Estimated by a model fitted to DFT

Task: estimate the ML-predicted DFT-HSE06 result for the Li$_{\mathrm{Hf}}$-V$_{\mathrm{Hf}}$ complex in monoclinic HfO$_2$.
Answer: binding energy (positive if they attract) (Li_Hf(-3) + v_Hf(0) → Li_Hf–v_Hf(-3)) 1.07 eV